Estimates from a network trained on simulations for materials that may not exist (not first-principles results)

With ML-DFT-r2SCAN, we obtain for Sc$_{12}$Cu$_3$NiBi$_2$ in P4/m, #83 an interband ε$_2$ at 1.5 eV of 22.2.
Calculations on V$_4$AuGaC$_2$ in P-6m2, #187 with ML-DFT-r2SCAN yield an interband ε$_2$ at 1.5 eV of 30.2.
Calculations on Tb2OsB6 in Pbam with ML-DFT-r2SCAN yield an interband ε$_2$ at 1.5 eV of 13.3.
With ML-DFT-r2SCAN, we obtain for Mg$_5$Mn$_2$Sn$_2$Pd$_{12}$ in P3$_1$21, #152 an interband ε$_2$ at 1.5 eV of 18.8.
With ML-DFT-r2SCAN, we obtain for La$_2$In$_3$Si$_2$Ni$_3$ in Cmc2$_1$, #36 an interband ε$_2$ at 1.5 eV of 23.7.
Calculations on Sc$_7$AlVSnO$_2$ in P2$_1$2$_1$2$_1$, #19 with ML-DFT-r2SCAN yield an interband ε$_2$ at 1.5 eV of 21.2.
Calculations on Sr$_2$MgCuZn$_2$ in C2, #5 with ML-DFT-r2SCAN yield an interband ε$_2$ at 1.5 eV of 19.3.
Calculations on HfZr$_2$Pd in P4/nmm, #129 with ML-DFT-r2SCAN yield an interband ε$_2$ at 1.5 eV of 33.6.
With ML-DFT-r2SCAN, we obtain for VAsGa$_4$ in P2$_1$, #4 an interband ε$_2$ at 1.5 eV of 31.2.
With ML-DFT-r2SCAN, we obtain for Al$_2$ZrIn in P4/mmm, #123 an interband ε$_2$ at 1.5 eV of 15.2.
With ML-DFT-r2SCAN, we obtain for Zr$_6$GeTe$_3$P$_2$ in C2/m, #12 an interband ε$_2$ at 1.5 eV of 16.5.
Calculations on AgTe$_4$Ga in I4/mcm, #140 with ML-DFT-r2SCAN yield an interband ε$_2$ at 1.5 eV of 23.0.